Estimated by a model fitted to DFT

## alpha-quartz SiO2 (P3221), Al on Si's site next to interstitial H
ML-estimated HSE06 hybrid DFT results
remark: shallow levels aren't counted
transition level below conduction band (0/-2): 1.37 eV

## wurtzite gallium(III) nitride (P63mc), pair made of gallium-site hafnium and a missing nitrogen atom
surrogate HSE06 hybrid DFT results
binding energy (positive if they attract) (Hf_Ga(+1) + v_N(+1) → Hf_Ga–v_N(+2)): -0.57 eV

## monoclinic zirconium dioxide (P21/c), pair made of zirconium-site boron and zirconium-site gallium
ML-HSE06 hybrid DFT results
remark: shallow levels aren't counted
transition level above valence band (-2/-4): 5.2 eV

## carbon (Fd-3m), pair made of chlorine at a substitutional site and sodium in an interstitial position
ML-predicted HSE06 hybrid DFT results
remark: shallow levels aren't counted
transition level below conduction band (0/-1): 1.57 eV

## rutile germania, pair made of germanium-site zinc and a germanium interstitial
ML-estimated HSE06 hybrid DFT results
binding energy (positive if they attract) (Zn_Ge(-2) + Ge_i(+4) → Zn_Ge–Ge_i(+2)): 4.64 eV

## zinc-blende indium(III) phosphide (F-43m), pair made of indium-site silver and indium-site magnesium
surrogate HSE06 hybrid DFT results
remark: shallow levels aren't counted
transition level above valence band (0/-1): 0.12 eV

## α-stannous oxide (P4/nmm), pair made of oxygen-site nitrogen and tin-site antimony
surrogate HSE06 hybrid DFT results
binding energy (positive if they attract) (Fermi level at mid-gap): 0.43 eV

## Al2O3 (C2/m), Si migration by the interstitial mechanism, θ-phase, charge +2
ML-r2SCAN meta-GGA results
migration barrier: 0.91 eV

## HfO2 (Pca21), B on Hf's site next to interstitial Na
ML-HSE06 hybrid DFT results
remark: shallow levels aren't counted
transition level above valence band (+1/0): 0.91 eV

## zinc-blende ZnTe, phosphorus diffusing interstitially, +1 charge state
ML-r2SCAN meta-GGA results
migration barrier: 0.6 eV

## wurtzite aluminum nitride (P63mc), pair made of aluminum-site barium and aluminum-site silicon
ML-predicted HSE06 hybrid DFT results
binding energy (positive if they attract) (Ba_Al(+1) + Si_Al(+1) → Ba_Al–Si_Al(+2)): 0.08 eV

## 4H-silicon carbide, cobalt diffusing interstitially, +3 charge state
estimated r2SCAN meta-GGA results
migration barrier: 3.09 eV

## zinc-blende boron arsenide, pair made of boron-site manganese and sodium in an interstitial position
ML-predicted HSE06 hybrid DFT results
binding energy (positive if they attract) (Fermi level at mid-gap): 0.37 eV

## diamond cubic Si (Fd-3m), interstitial Co next to interstitial K
ML-estimated HSE06 hybrid DFT results
remark: shallow levels aren't counted
transition level above valence band (+2/+1): 0.76 eV

## cubic Y2O3 (Ia-3), C on Y's site next to Sc on Y's site
ML-HSE06 hybrid DFT results
remark: shallow levels aren't counted
transition level above valence band (-3/-4): 5.31 eV

## tetragonal SrTiO3 (I4/mcm), Na on Sr's site next to P on O's site
surrogate HSE06 hybrid DFT results
binding energy (positive if they attract) (Na_Sr(-1) + P_O(+7) → Na_Sr–P_O(+6)): 0.9 eV

## zinc-blende gallium(III) arsenide, pair made of gallium-site lutetium and gallium-site magnesium
surrogate HSE06 hybrid DFT results
binding energy (positive if they attract) (Lu_Ga(0) + Mg_Ga(-1) → Lu_Ga–Mg_Ga(-1)): 0 eV

## rhombohedral LAO, tungsten diffusing interstitially, +1 charge state
estimated r2SCAN meta-GGA results
migration barrier: 1.78 eV

## zincite (zinc(II) oxide), pair made of oxygen-site gallium and zinc-site gallium
estimated HSE06 hybrid DFT results
binding energy (positive if they attract) (Ga_O(+1) + Ga_Zn(+1) → Ga_O–Ga_Zn(+2)): -0.24 eV

## IGZO (P2/m), pair made of indium-site niobium and zinc-site scandium, ordered arrangement of the alloy atoms
ML-HSE06 hybrid DFT results
binding energy (positive if they attract) (Nb_In(+2) + Sc_Zn(+1) → Nb_In–Sc_Zn(+3)): -0.39 eV

## 2H-tungsten diselenide (P63/mmc), pair made of selenium-site sulfur and oxygen in an interstitial position
ML-HSE06 hybrid DFT results
remark: shallow levels aren't counted
transition level below conduction band (0/-2): 0.17 eV

## cubic aluminum arsenide, pair made of a missing aluminum atom and oxygen in an interstitial position
ML-estimated HSE06 hybrid DFT results
remark: shallow levels aren't counted
transition level above valence band (-2/-3): 1.68 eV

## orthorhombic yttrium trifluoride, zirconium diffusing interstitially, +4 charge state
estimated r2SCAN meta-GGA results
migration barrier: 2.39 eV

## hexagonal lanthana, pair made of lanthanum-site niobium and lanthanum-site strontium
ML-HSE06 hybrid DFT results
binding energy (positive if they attract) (Nb_La(+2) + Sr_La(-1) → Nb_La–Sr_La(+1)): 0.45 eV